formula  method  remark  static dielectric constant ε0
melt-quenched amorphous Ga14.6Si12.7Sn5.2Zn4.9O62.6  ML-r2SCAN  a learned potential made the glass  9
melt-quenched amorphous WAlTeSe (atomic ratio W:Al:Te:Se = 15:9:27:49)  ML-r2SCAN  a learned potential made the glass  16